Surrogate-model predictions for materials that may not exist (not calculations).

With ML-r²SCAN, we obtain for the Rh_Cr + Cr_Rh antisite pair in Cr1 Rh2 in P6₄22 (charge: 0) an energy required to interchange two atoms on nearby lattice sites of 0.53 eV.
Calculations on the Be/H-terminated diamond(100) interface with ML-r²SCAN yield an interface energy E_int of 2.12 J m⁻².